Estimated by a model fitted to DFT

Pn-3m Ag2O(100)/R-3m MgAl2Se4(0001) stack by ML-predicted r2SCAN+rVV10 -> W_sep 0.55 J m⁻²
Pm-3m HoRh(110)/P-4m2 InGaP2(112) [zincblende (110)] stack by ML-predicted r2SCAN+rVV10 (remark: this method failed a lab check: work of separation) -> W_sep 2.32 J m⁻²
P21/m Ta2Se3(10-1)/Cmc21 Sr2Nb2O7(010) stack by ML-predicted r2SCAN+rVV10 (remark: this method failed a lab check: work of separation) -> W_sep 0.33 J m⁻²
Pnma Cr3C2(001) on Fd-3m LaRu2(110) by ML-predicted r2SCAN+rVV10 -> W_sep 4.32 J m⁻²
P21/m HfTe3(001)/P31c Ge3N4(10-10) stack by ML-predicted r2SCAN+rVV10 (remark: this method failed a lab check: work of separation) -> W_sep 0.94 J m⁻²
I-42d CuGaSe2(110)/P63/mmc YSF(10-10) stack by ML-predicted r2SCAN+rVV10 -> W_sep 0.64 J m⁻²
I4/mcm Mo5Si3(101)/Pm-3m HoMg(110) stack by ML-predicted r2SCAN+rVV10 -> W_sep 3.03 J m⁻²
Fm-3m Cu(110) on Pm-3m CoGa(110) by ML-predicted r2SCAN+rVV10 -> W_sep 3.07 J m⁻²